These notes report only estimates from a machine-learned model of what the named methods would give, not calculations or measurements. Some random noise has been added.

Note on Co (0001) bonded to ThO₂ (111) with S at a dose of 1.1e15 cm^-2 in between (remark: not checked against measurements): work of separation after relaxation with ML-estimated r²SCAN is about 0.22 J m-2.
ML-estimated r²SCAN relaxed work of adhesion for an overlayer of Cu (111) on SnO₂ (101) with 4.9e14 atoms/cm² of O at the buried interface (remark: not checked against measurements): about 1.48 J m-2.
For CaO (110) coated with Cd (0001), with 0.67 ML of C at the boundary (remark: this method failed a lab check: a work of adhesion's change between two substrates), the interfacial work of separation expected from ML-estimated r²SCAN+rVV10 is 0.7 J m-2.
If ML-estimated r²SCAN is used for an interstitial Hf atom at the interface that Ge (001) forms with a-PrYO₃ (remark: an idealized interface; a learned potential made the glass), the resulting segregation energy (energy change on moving the dopant from inside the semiconductor to its most stable interface site) is about -5.0 eV.
Result for a vacant site bordered by two Bi and one Si in substitutional positions in diamond-cubic germanium (Fd-3m) (remark: all defects neutral), ML-estimated HSE06 level, total vacancy-dopant binding energy: 3.09 eV.
Checked the ML-estimated r²SCAN solute segregation energy (energy with the dopant at its preferred interface site less that with it in the semiconductor) for the Mn interstitial in the interfacial region of VNi₂Ga (relaxed from COD 1522462)/SiGe (110) (remark: an idealized interface) and got -1.99 eV.
Next is a-Ga₀.₇La₀.₃O₁.₅ on Si (001) with Zn at an interstitial site at the interface (remark: an idealized interface; a learned potential made the glass), where ML-estimated r²SCAN puts the segregation energy (negative when the best interface site is more stable than a site inside the semiconductor) at -2.9 eV.
